crystal & space group & method & shear modulus [GPa] \\
\hline
Dy5B4C4S5 & Cmce & ML-r2SCAN+rVV10 & 75 \\
NiV2Te2 & R-3m & ML-r²SCAN & 20.3 \\
TaCrPb2O6 & Fm-3m, cubic & ML-r2SCAN+U & 94 \\
Cu15Al & P-6m2, hexagonal & ML-r²SCAN & 54 \\
BeBi2S4 & Pnma & ML-r²SCAN & 20.9 \\
V7W & Im-3m & ML-r²SCAN & 34.7 \\
Ca2RhAu & P4/mmm & ML-r²SCAN & 27.2 \\
Y4InCBi & Cmcm, orthorhombic & ML-r²SCAN & 43.3 \\
In2ZnSe2S2 & P1, triclinic & ML-r2SCAN+rVV10 & 20.8 \\
Ti4Ba3SrO12 & Pm, monoclinic & ML-r²SCAN & 74 \\
Y4Si3 & I-43d, cubic & ML-r²SCAN & 46.7 \\
CaMnHf2Se6 & P-31m & ML-r²SCAN & 25.1 \\
GaIn2I3 & Immm, orthorhombic & ML-r2SCAN+rVV10 & 9.7 \\
Mg8LuLa2Na & P2/c, monoclinic & ML-r²SCAN & 17.3 \\
Bi4SrTe7 & P-3m1 & ML-r2SCAN+rVV10 & 18.7 \\
Ba3PtAl10O20 & C2/m & ML-r²SCAN & 69 \\
WSr2O5 & Pm, monoclinic & ML-r²SCAN & 46.9 \\
CaRh2In3 & P4322 & ML-PBEsol & 36.0 \\
CoCr9B6 & I4/m, tetragonal & ML-LDA & 207 \\
LiBa2KP2O8 & Cmcm, orthorhombic & ML-r²SCAN & 33.4 \\
FrGeWF7 & P-1, triclinic & ML-r2SCAN+U & 8.1 \\
Hf2ZrSi6As3Pd3 & Pm, monoclinic & ML-r²SCAN & 72 \\
Rh2Ni4FeMn & P4/mmm, tetragonal & ML-r²SCAN & 95 \\
Mg2CaCl6 & P-31m, trigonal & ML-r²SCAN & 16.6 \\